Machine-learning estimates, not calculations

monoclinic HfO2 (P21/c), Ag on Hf's site next to interstitial F; ML-predicted HSE06 hybrid DFT; binding energy for (Ag(Hf)–F(i))′′ formed from Ag(Hf)′ + F(i)′ (energy released on pairing) 1.23 eV
4H-SiC, B atom occupying a C lattice site adjacent to a Te atom occupying a C lattice site; surrogate HSE06 hybrid DFT; binding energy for (B(C)–Te(C))^• formed from B(C)′ + Te(C)^•• (energy released on pairing) 1.1 eV